ML estimates (not simulated directly):

Within ML-r2SCAN and HSE06, BiCu₂O₂(AsO₄) (Pnma) is found to have a normal-incidence reflectance below the band gap of 0.12.
Within ML-r2SCAN + spin-orbit coupling, Rb₂KRhF₆ (P1̄) is found to have a valence-band spin splitting Δ_v of 0.0 meV.
Within ML-r2SCAN+rVV10, Rb₃NaZr₃U₂Se₁₁ (P3₁21) is found to have an interband imaginary permittivity ε″ at 1.5 eV of 1.8.
Within ML-r²SCAN, Pt₂InSe₃ (P3̄m1) is found to have an elastic modulus c11 of 123 GPa.
Cs₃As₂Br₉ (P3̄m1) was studied in ML-r2SCAN+rVV10, where its predicted dE_g^dir/d ln V equals 1.6 eV.
Within ML-r²SCAN, CrB-type LuGa is found to have an interband imaginary permittivity ε″ at 1.25 eV of 21.
CeUSi₂Se₂ (R3̄m) was studied in ML-r²SCAN, where its absolute DOS spin polarization at E_F equals 4 %.
Mo₂Sn₂Zn (C2/c) was studied in ML-r²SCAN, where its ε_1 at 633 nm equals 11.